- VPt2Te6 (P-1): ML-r2SCAN+rVV10 predicted band gap 0.00 eV